Machine-learning estimates, not calculations

4H-SiC, Ba_C-Se_Si pair
functional: ML-predicted HSE06
complex binding energy, Ba_C(-1) + Se_Si(+2) → Ba_C–Se_Si(+1): 2.6 eV

diamond cubic Si, Si vacancy as a nearest neighbour of an interstitial C atom
functional: ML-predicted HSE06
remark: shallow levels aren't counted
transition level below conduction band (0/-1): 0.21 eV

HfZrO4 in Pc, V_Hf-F_i pair, an ordered alloy
functional: ML-HSE06
remark: shallow levels aren't counted
transition level above valence band (0/-1): 1.07 eV

zinc-blende GaP, nearest-neighbor pair of substitutional molybdenum on the gallium sublattice and a copper atom occupying a gallium site
functional: surrogate HSE06
binding energy (positive if they attract) (Cu_Ga(-2) + Mo_Ga(0) → Cu_Ga–Mo_Ga(-2)): 0.18 eV

cuprite Cu2O, mobile interstitial Ag in charge state +1
functional: ML-estimated r2SCAN
diffusion barrier: 0.27 eV

hexagonal GaN, Ga_i interstitial beside a Ge atom occupying a Ga site
functional: estimated HSE06
remark: shallow levels aren't counted
+2/0 charge-state transition energy above the VBM: 2.9 eV

α-quartz GeO2, nearest-neighbour configuration of a single Ge interstitial and one Ge atom in an interstitial position
functional: surrogate HSE06
remark: shallow levels aren't counted
+2/0 thermodynamic level (from VBM): 3.88 eV

rutile SnO2, Si atom occupying a Sn site next to a F atom at an interstitial site
functional: estimated HSE06
binding energy (Fermi level at the conduction band's bottom): 0.21 eV